Machine-learning estimates, not calculations

P63mc Ru7B3(0001) on P-3m1 AgScSe2(10-10) by ML-estimated r2SCAN+rVV10 (remark: this method failed a lab check: work of separation) => ideal work of separation 2.5 J/m2
L12 CuAu3(111) covered by cubic VN(100) by ML-estimated r2SCAN+rVV10 => ideal work of separation 1.5 J/m2
C15 YPt2(100) covered by hexagonal TaB2(0001) by ML-estimated r2SCAN+rVV10 => ideal work of separation 4.3 J/m2
tetragonal WO3(001) covered by orthorhombic Ir2Si(010) by ML-estimated r2SCAN+rVV10 (remark: this method failed a lab check: work of separation) => ideal work of separation 1 J/m2
perovskite YScO3(100) covered by cubic LaRh2(100) by ML-estimated r2SCAN+rVV10 (remark: this method failed a lab check: work of separation) => ideal work of separation 1.7 J/m2
cubic TlBr(110) covered by orthorhombic P2O5(100) by ML-estimated r2SCAN+rVV10 => ideal work of separation 0.2 J/m2
chalcopyrite MgGeAs2(100) covered by cubic VN(100) by ML-estimated r2SCAN+rVV10 (remark: this method failed a lab check: work of separation) => ideal work of separation 1.3 J/m2
I4/mcm Nb5Ge3(110) on P3221 SiO2(01-11) by ML-estimated r2SCAN+rVV10 (remark: this method failed a lab check: work of separation) => ideal work of separation 2.5 J/m2
I4/m Zr5Te4(100) on Cc Cu2SiSe3(010) by ML-estimated r2SCAN+rVV10 (remark: this method failed a lab check: work of separation) => ideal work of separation 1 J/m2
cubic CeO2(110) covered by orthorhombic Pd2B(110) by ML-estimated r2SCAN+rVV10 (remark: this method failed a lab check: work of separation) => ideal work of separation 1.2 J/m2
P63/mmc Ti2GaC(0001) on F-43m SiC(110) by ML-estimated r2SCAN+rVV10 (remark: this method failed a lab check: work of separation) => ideal work of separation 4.5 J/m2
tetragonal BaCu2O2(001) covered by L10 NbIr(101) by ML-estimated r2SCAN+rVV10 (remark: this method failed a lab check: work of separation) => ideal work of separation 2.3 J/m2